# Predictions of a model fitted to DFT (not first-principles results)

Within ML-DFT-r2SCAN, MgCsSiI3O11 [Cm] is found to have a predicted ∂Eg/∂(ln V) of 1.02 eV.